{"compound": "Li7Mn9Rh7O32", "space_group": "P1, #1", "system": "neutral vacant oxygen site, O-rich chemical potentials", "method": "ML-r2SCAN+U", "formation enthalpy [eV]": 2.6}